Surrogate-model predictions

## baddeleyite-type hafnium dioxide, Cr interstitial next to C replacing Hf
ML-estimated HSE results
remark: shallow levels aren't counted
(-3/-2) triple acceptor level above the valence band: 4.8 eV

## β-trisilicon tetranitride, Re replacing Si next to Mg replacing Si
ML-estimated HSE results
remark: shallow levels aren't counted
(0/+1) donor level above the valence band: 0.64 eV

## monoclinic ZrO2 (P21/c), Hf on Zr's site next to interstitial vanadium (V, which isn't a vacancy)
ML-predicted HSE results
remark: shallow levels aren't counted
(-2/-1) double acceptor level above the valence band: 5.15 eV

## rutile (titania), vanadium interstitial next to Si replacing Ti
estimated HSE results
remark: shallow levels aren't counted
(+1/+2) double donor level above the valence band: 2.69 eV